Machine-learning estimates, not calculations

With estimated HSE06, we obtain for the Mg-on-Ga substitution directly beside Al on the Ga sublattice in crystalline InGaZnO4, with Ga and Zn ordered in rows (remark: shallow levels aren't counted) a 0/-1 level below the conduction band minimum of 2.55 eV.
With ML-estimated HSE06, we obtain for Fe substituting for Si next to Y substituting for Si in hafnon (HfSiO4) a pair binding energy for a Fermi level at mid-gap of -0.23 eV.
With estimated HSE06, we obtain for Li occupying one Zr site as a nearest neighbour of the C_Zr substitutional defect in monoclinic ZrO2 (P21/c) a pair binding energy (C_Zr(0) + Li_Zr(-3) → C_Zr–Li_Zr(-3)) of 0.98 eV.
Calculations on Br on As's site next to a vacancy of B in cubic BAs (F-43m) with surrogate HSE06 (remark: shallow levels aren't counted) yield a transition level above valence band (0/-1) of 0.79 eV.
Calculations on P atom at an interstitial site in charge state +3 in HfZrO4 (Pc) (ordered ferroelectric) with ML-r2SCAN yield a migration barrier of 1.39 eV.
With ML-HSE06, we obtain for Mn at an interstitial site as a nearest neighbour of a vacant C site in 4H-SiC a complex binding energy, v_C(-1) + Mn_i(0) → v_C–Mn_i(-1) of 3.72 eV.
Calculations on Cr at an interstitial site next to the I_O substitutional defect in bixbyite In2O3 (Ia-3) with ML-estimated HSE06 yield a binding energy evaluated at the conduction band's bottom of 0.2 eV.
Calculations on one Cu atom in place of a host Al atom and C at a site normally held by Al side by side in α-Al2O3 with ML-HSE06 yield a binding energy (positive if they attract) (C_Al(-3) + Cu_Al(-2) → C_Al–Cu_Al(-5)) of -0.85 eV.
Calculations on Be at a Zn site paired with a Sn atom occupying a Zn site in wurtzite ZnO with ML-estimated HSE06 yield a binding energy for all-neutral constituents of 0.2 eV.
With ML-r2SCAN, we obtain for interstitial W atoms in the +6 charge state in ZnTe (zinc-blende) a migration barrier of 1.84 eV.
Calculations on the 1NN complex of a single Cu interstitial with Y on the La sublattice in hexagonal La2O3 with estimated HSE06 yield a binding energy, neutral complex from neutral partners of 0.23 eV.
Calculations on the 1NN complex of an extra Cr atom between lattice sites with Sr on the Ge sublattice in α-quartz GeO2 with surrogate HSE06 (remark: shallow levels aren't counted) yield a transition level above valence band (+2/+1) of 0.81 eV.
Calculations on the Ge_Ga-P_O complex in β-Ga2O3 with ML-estimated HSE06 (remark: shallow levels aren't counted) yield a thermodynamic charge transition level (+4/+2) from the valence band of 1.38 eV.
Calculations on aluminum on the carbon site paired with an extra, interstitial nitrogen atom in cubic diamond (C) with ML-HSE06 yield a neutral-state association energy of 3 eV.
With ML-HSE06, we obtain for the K_i-Mn_i pair in diamond cubic Si (Fd-3m) a binding energy (positive if they attract) (K_i(+1) + Mn_i(+1) → K_i–Mn_i(+2)) of 0.01 eV.
Calculations on mobile interstitial Ta carrying total charge +3 in CdTe (F-43m) (zinc-blende) with ML-estimated r2SCAN yield a migration energy of 1.34 eV.